Estimates, from a fitted model

# ML-estimated linear thermal expansion coefficient [10⁻⁶ K⁻¹]; ML-estimated bulk modulus [gigapascals]; ML-estimated formation enthalpy [eV per atom]
Fe0.06Mg0.94 is 23.7, 41.6, 0.02
AlB2ICl12 is 30.1, 8.8, -1.07